According to ML-DFT (r2SCAN), Y3Zr3NiSb2 (P-62m) has a unscreened plasma energy of free electrons of 2.47 eV. At the ML-DFT (r2SCAN) level, Mg6NiGa2 (P-62m, no. 189) shows a unscreened plasma energy of free electrons of 5.33 eV. At the ML-DFT (r2SCAN) level, Fe4SnC2Sb (P-6m2, no. 187) shows a unscreened plasma energy of free electrons of 3.27 eV. At the ML-DFT (r2SCAN) level, Ag3Au3In (Cm, no. 8) shows a unscreened plasma energy of free electrons of 7.31 eV. At the ML-DFT (r2SCAN) level, TiFeC4 (Immm, no. 71) shows a unscreened plasma energy of free electrons of 1.87 eV. According to ML-DFT (r2SCAN), Fe2ScSn (Fm-3m) has a unscreened plasma energy of free electrons of 3.38 eV. At the ML-DFT (r2SCAN) level, Ti3SbN (Imma) shows a unscreened plasma energy of free electrons of 2.41 eV. At the ML-DFT (r2SCAN) level, Cs3Ni4In4 (I-43m, no. 217) shows a unscreened plasma energy of free electrons of 2.35 eV. According to ML-DFT (r2SCAN), SrCa2Mg2TiGa9 (Cmc21) has a unscreened plasma energy of free electrons of 3.08 eV. According to ML-DFT (r2SCAN), La2AuGa3Al4 (P-4m2) has a unscreened plasma energy of free electrons of 2.89 eV. According to ML-r2SCAN+rVV10, MgSrZn (P4/nmm) has a unscreened plasma energy of free electrons of 4.89 eV. At the ML-DFT (r2SCAN) level, Hf6Mg6Zr3Pd2Pt4 (I-4m2, no. 119) shows a unscreened plasma energy of free electrons of 2.48 eV. According to ML-DFT (r2SCAN), Co3Zn2Ga2 (R-3m, no. 166) has a unscreened plasma energy of free electrons of 3.57 eV. At the ML-DFT (r2SCAN) level, NbFeCo2 (P4/mmm) shows a unscreened plasma energy of free electrons of 4.39 eV. At the ML-DFT (r2SCAN) level, Sr3In4Ga2 (C2/m) shows a unscreened plasma energy of free electrons of 2.82 eV. At the ML-DFT (r2SCAN) level, GaAlGe (P3m1, no. 156) shows a unscreened plasma energy of free electrons of 7.51 eV. At the ML-DFT (r2SCAN) level, LiPdSi (I4/mmm, no. 139) shows a unscreened plasma energy of free electrons of 5.55 eV. At the ML-DFT (r2SCAN) level, YSeNi (Ima2, no. 46) shows a unscreened plasma energy of free electrons of 1.79 eV. According to ML-DFT (r2SCAN), TiZr2RhAg2Al3 (Amm2, no. 38) has a unscreened plasma energy of free electrons of 2.64 eV. According to ML-DFT (r2SCAN), LaYCo3Cu (P2_1/c, no. 14) has a unscreened plasma energy of free electrons of 2.31 eV. According to ML-DFT (r2SCAN), HfNbFe2 (I4/mmm, no. 139) has a unscreened plasma energy of free electrons of 4.05 eV. According to ML-DFT (r2SCAN), Hf2SnCuIn (Imm2) has a unscreened plasma energy of free electrons of 3.43 eV. According to ML-DFT (r2SCAN), La6GaSi10Ag2Pt8 (P1, no. 1) has a unscreened plasma energy of free electrons of 3.58 eV. According to ML-r2SCAN+rVV10, MnLa4As5 (Immm, no. 71) has a unscreened plasma energy of free electrons of 2.01 eV.